Crystal; Method; Remark; Ideal work of separation (W_sep) [J/m²]
cubic Sc2O3(100)/hexagonal ZnO(11-20); ML-r2SCAN+rVV10; this method failed a lab check; 1.5